compound & theory & remark & threshold shift [V] \\
\hline
amorphous SiO2/HfO2 with an oxide layer of 75% Nd and 25% C & ML-DFT-r2SCAN & a learned potential made the glass; this method failed a lab check; the HfO2 is largely crystalline & -0.532 \\
ZrO_x-inserted amorphous SiO$_2$/HfO$_2$ at a cation dose of 3.6×10¹⁴ cm⁻² & ML-DFT-r2SCAN & a learned potential made the glass; this method failed a lab check; the HfO2 is largely crystalline & -0.091 \\
amorphous SiO2/HfO2 with an oxide layer of 75% Rb and 25% La & ML-DFT-r2SCAN & a learned potential made the glass; this method failed a lab check; the HfO2 is largely crystalline & -1.813 \\
amorphous SiO2/HfO2 with an oxide layer of 50% Be and 50% Ga & ML-DFT-r2SCAN & a learned potential made the glass; this method failed a lab check; the HfO2 is largely crystalline & 0.127 \\
amorphous SiO2/HfO2 with an oxide layer of 75% Sm and 25% Sr & ML-DFT-r2SCAN & a learned potential made the glass; this method failed a lab check; the HfO2 is largely crystalline & -0.714 \\
a-SiO$_2$/(Sr,Al)O$_x$/a-HfO$_2$ (Sr:Al = 75:25 in the interlayer) & ML-DFT-r2SCAN & a learned potential made the glass; this method failed a lab check; the HfO2 is largely crystalline & -0.889 \\
a-SiO$_2$/(Pb,Zr)O$_x$/a-HfO$_2$ (Pb:Zr = 75:25 in the interlayer) & ML-DFT-r2SCAN & a learned potential made the glass; this method failed a lab check; the HfO2 is largely crystalline & -0.726 \\
a-SiO$_2$/(Ba,Li)O$_x$/a-HfO$_2$ (Ba:Li = 75:25 in the interlayer) & ML-DFT-r2SCAN & a learned potential made the glass; this method failed a lab check; the HfO2 is largely crystalline & -1.304 \\
a-SiO$_2$/(Sr,P)O$_x$/a-HfO$_2$ (Sr:P = 75:25 in the interlayer) & ML-DFT-r2SCAN & a learned potential made the glass; this method failed a lab check; the HfO2 is largely crystalline & -0.944 \\
a-SiO$_2$/(Pm,Ca)O$_x$/a-HfO$_2$ (Pm:Ca = 75:25 in the interlayer) & ML-DFT-r2SCAN & a learned potential made the glass; this method failed a lab check; the HfO2 is largely crystalline & -0.666 \\
a-SiO$_2$/(La,Cs)O$_x$/a-HfO$_2$ (La:Cs = 75:25 in the interlayer) & ML-DFT-r2SCAN & a learned potential made the glass; this method failed a lab check; the HfO2 is largely crystalline & -0.960 \\
a-SiO$_2$/(Ac,In)O$_x$/a-HfO$_2$ (Ac:In = 75:25 in the interlayer) & ML-DFT-r2SCAN & a learned potential made the glass; this method failed a lab check; the HfO2 is largely crystalline & -0.548 \\
a-SiO$_2$/(Pm,V)O$_x$/a-HfO$_2$ (Pm:V = 50:50 in the interlayer) & ML-DFT-r2SCAN & a learned potential made the glass; this method failed a lab check; the HfO2 is largely crystalline & -0.316 \\
a-SiO$_2$/(Th,Pr)O$_x$/a-HfO$_2$ (Th:Pr = 50:50 in the interlayer) & ML-DFT-r2SCAN & a learned potential made the glass; this method failed a lab check; the HfO2 is largely crystalline & -0.492 \\
amorphous SiO2/HfO2 with an oxide layer of 50% Ce and 50% Sm & ML-DFT-r2SCAN & a learned potential made the glass; this method failed a lab check; the HfO2 is largely crystalline & -0.480 \\
a-SiO$_2$/(Nb,Y)O$_x$/a-HfO$_2$ (Nb:Y = 75:25 in the interlayer) & ML-DFT-r2SCAN & a learned potential made the glass; this method failed a lab check; the HfO2 is largely crystalline & -0.183 \\